Neural-network predictions for materials that may not exist (not first-principles results)

Within ML-r2SCAN+rVV10 with HSE06 band edges, C2/m Ga2O3(100) on P63/mmc MoSe2(0001) is found to have a valence offset (film less substrate) of -2.60 eV.
Within ML-r2SCAN+rVV10 with HSE06 band edges, Pnma YAlO3(001) on P63/mmc BN(0001) is found to have a valence offset (film less substrate) of -0.74 eV.
Within ML-r2SCAN+rVV10 with HSE06 band edges, Bi₄Te₃(101̄4) deposited on Cu₃VSe₄(110), coincidence cell 2 is found to have a valence offset (film less substrate) of 0.57 eV.
Within ML-r2SCAN+rVV10 with HSE06 band edges, NdNbO₄(110) deposited on WSe₂(0001) (remark: 4f levels left out) is found to have a valence offset (film less substrate) of -1.05 eV.
CdGeAs₂(110) deposited on Ca₃SnO(110) was studied in ML-r2SCAN+rVV10 with HSE06 band edges, where its valence offset (film less substrate) equals -0.77 eV.
Within ML-r2SCAN+rVV10 with HSE06 band edges, NaLuS₂(101̄4) deposited on BAs(110) is found to have a valence offset (film less substrate) of -1.33 eV.
SnO(001) deposited on CdTe(111)A, coincidence cell 4 was studied in ML-r2SCAN+rVV10 with HSE06 band edges, where its valence offset (film less substrate) equals 0.42 eV.
Within ML-r2SCAN+rVV10 with HSE06 band edges, Pnna BiTaO4(100) on Pnma Li3PO4(100) is found to have a valence offset (film less substrate) of 0.66 eV.
Within ML-r2SCAN+rVV10 with HSE06 band edges, KMgF₃(110) deposited on As₂Se₃(010) is found to have a valence offset (film less substrate) of -4.83 eV.
Within ML-r2SCAN+rVV10 with HSE06 band edges, Cs₂HgO₂(001) deposited on Si(111) is found to have a valence offset (film less substrate) of -0.13 eV.
Within ML-r2SCAN+rVV10 with HSE06 band edges, P-3m1 CaCd2As2(10-11) on Cmm2 Ta2WO8(100) is found to have a valence offset (film less substrate) of 3.11 eV.
Fm-3m K2Te(110) on Fd-3m C(111) was studied in ML-r2SCAN+rVV10 with HSE06 band edges, where its valence offset (film less substrate) equals 0.06 eV.
Within ML-r2SCAN+rVV10 with HSE06 band edges, Cmcm BaPdS2(110) on P63/mmc WSe2(0001) is found to have a valence offset (film less substrate) of 0.48 eV.
Within ML-r2SCAN+rVV10 with HSE06 band edges, YCuS₂(100) deposited on AlInN₂(010) [wurtzite (10-10)] is found to have a valence offset (film less substrate) of 0.80 eV.
MgTe(112̄0) deposited on Cu₂ZnSiTe₄(001) was studied in ML-r2SCAN+rVV10 with HSE06 band edges, where its valence offset (film less substrate) equals -1.29 eV.
Within ML-r2SCAN+rVV10 with HSE06 band edges, P63/mmc GaSe(0001) on P21/c Ba3As14(010) is found to have a valence offset (film less substrate) of -0.18 eV.
P-3m1 CaCd2P2(10-11) on Cmc21 Si2N2O(100), fit 3 was studied in ML-r2SCAN+rVV10 with HSE06 band edges, where its valence offset (film less substrate) equals 2.57 eV.
InGaP₂(112) [zincblende (110)] deposited on ferroelectric orthorhombic HfO₂(210) was studied in ML-r2SCAN+rVV10 with HSE06 band edges, where its valence offset (film less substrate) equals 3.04 eV.
Pm-3m SrTiO3(100) on I-42m Cu2CdSiTe4(001) was studied in ML-r2SCAN+rVV10 with HSE06 band edges, where its valence offset (film less substrate) equals -2.05 eV.
Within ML-r2SCAN+rVV10 with HSE06 band edges, MoO₃(100) deposited on Te(101̄0) is found to have a valence offset (film less substrate) of -3.09 eV.
Within ML-r2SCAN+rVV10 with HSE06 band edges, YAlO₃(001) deposited on PrCuS₂(001) (remark: 4f levels left out) is found to have a valence offset (film less substrate) of -2.64 eV.
Within ML-r2SCAN+rVV10 with HSE06 band edges, Ga₂AsP(112) [zincblende (110)] deposited on BaSnF₆(011̄2) is found to have a valence offset (film less substrate) of 6.04 eV.
Fm-3m NaF(100) on Cmcm SnSe(010), fit 2 was studied in ML-r2SCAN+rVV10 with HSE06 band edges, where its valence offset (film less substrate) equals -4.41 eV.
Within ML-r2SCAN+rVV10 with HSE06 band edges, P-3m1 Ac2O3(0001) on Fm-3m MgS(100), fit 2 is found to have a valence offset (film less substrate) of -0.92 eV.
ZnO(112̄0) deposited on CaMg₂Bi₂(0001), coincidence cell 2 was studied in ML-r2SCAN+rVV10 with HSE06 band edges, where its valence offset (film less substrate) equals -2.88 eV.
Within ML-r2SCAN+rVV10 with HSE06 band edges, C2/m Ga2O3(100) on Fm-3m NaBr(100) is found to have a valence offset (film less substrate) of -1.04 eV.
Within ML-r2SCAN+rVV10 with HSE06 band edges, P21 HfZrO4(001) [ferroelectric hafnia (100)] on Pnma SrHfO3(010) is found to have a valence offset (film less substrate) of -0.51 eV.
Within ML-r2SCAN+rVV10 with HSE06 band edges, Sc₂O₃(100) deposited on Na₃Sb(101̄1) is found to have a valence offset (film less substrate) of -3.46 eV.
cubic C(100) deposited on YN(100) was studied in ML-r2SCAN+rVV10 with HSE06 band edges, where its valence offset (film less substrate) equals -0.80 eV.
Within ML-r2SCAN+rVV10 with HSE06 band edges, I41/amd BaCu2O2(001) on Fd-3m Si(110), fit 2 is found to have a valence offset (film less substrate) of -0.69 eV.
KF(100) deposited on BaTi₂O₅(101̄) was studied in ML-r2SCAN+rVV10 with HSE06 band edges, where its valence offset (film less substrate) equals -2.81 eV.
Within ML-r2SCAN+rVV10 with HSE06 band edges, R-3c InBO3(10-11) on Pnma Ca2GeO4(100) is found to have a valence offset (film less substrate) of -0.25 eV.